To the reader: each result here is what a machine-learned model estimates the named functional would give, not a calculation or measurement. Some random noise has been added.

For a system consisting of an extra Ni atom between lattice sites immediately neighbouring one Cl atom in an interstitial position in silicon, the surrogate HSE06 binding energy (energy released when two neutral defects form a neutral pair) is about 0.5 eV.
For the pair binding energy for the 1NN complex of a single F interstitial with N at a site normally held by O in rock-salt MgO (remark: all defects neutral), the surrogate HSE06 value is about 0.5 eV.
Evaluating the pairwise binding energy for the Cl_As substitutional defect directly beside substitutional F on the As site in zinc-blende BAs (remark: all defects neutral) with surrogate HSE06 gives about 1.94 eV.
The relaxed separation energy per unit area for the Cu(001)/V-ended V2AlC(0001) (211 MAX structure) junction incorporating O at an areal density of 3.0 nm^-2 (remark: this method has passed no lab check, and failed one on pairs that react), according to surrogate r2SCAN+rVV10, is 2.9 J/m2.
The predicted defect binding energy (pair and separate parts all uncharged, positive means bound) for a defect pair in monoclinic ZrO2 with the Zn interstitial next to an interstitial Mo atom, using surrogate HSE06, is about 0.0 eV.
When the Mo interstitial at the junction of amorphous Sn0.6Zn0.4O1.6 and Si(001) (remark: an idealized interface; a learned potential made the glass) is treated with surrogate r2SCAN, the dopant segregation energy (best interface site relative to the semiconductor interior, negative if the interface is preferred) is -0.2 eV.
The surrogate r2SCAN number for the segregation energy (minimum dopant energy over interface sites minus its energy within the semiconductor) of As at a site normally held by Si in the interfacial region of Zr5Te4/Si(110) (remark: an idealized interface) is -1.1 eV.
For substitutional Sb on the Sc site paired with the Au_i defect at nearest-neighbour distance in bixbyite Sc2O3, the association energy (energy released on pairing, with all species neutral) expected from surrogate HSE06 is about 4.1 eV.
In this work, the complex binding energy (sum of the two neutral formation energies minus that of the neutral pair) for the 1NN complex of a single Cu adatom with Ca substituting for Mo in monolayer MoS2 at the surrogate HSE06 level is 2.46 eV.
Within the surrogate r2SCAN approximation, the bulk-to-interface transfer energy (dopant energy at the best interface site minus that in the semiconductor) for an extra W atom between lattice sites at the interface of SrGe on Si(110) (remark: an idealized interface) takes the value -1.4 eV.
For the binding energy (energy released when two neutral defects form a neutral pair) of a pair of adjacent defects in zinc-blende ZnSe comprising one Ti atom in an interstitial position and the B-on-Zn substitution, surrogate HSE06 yields 1.95 eV.
Using surrogate r2SCAN, we find that the segregation energy (minimum dopant energy over interface sites minus its energy within the semiconductor) for Bi on the Si sublattice at the Ca (fcc)/Si(110) interface (remark: an idealized interface) is -1.81 eV.
The short answer is that the surrogate r2SCAN bulk-to-interface transfer energy (dopant energy at the best interface site minus that in the semiconductor) for the amorphous Al0.7Ca0.3O1.35/SiGe3(001) heterointerface hosting vanadium at an interstitial site (remark: an idealized interface; a learned potential made the glass) is about -2.99 eV.
The short answer is that the surrogate HSE06 total complex binding energy (summed formation energies of the neutral constituents minus that of the neutral cluster) for the vacancy-dopant cluster P2AlV in germanium is 3.4 eV.
In the case of one Mn atom in an interstitial position at the junction of Cr3Si (A15) and Si(001) (remark: an idealized interface), the segregation energy from surrogate r2SCAN is -2.4 eV.
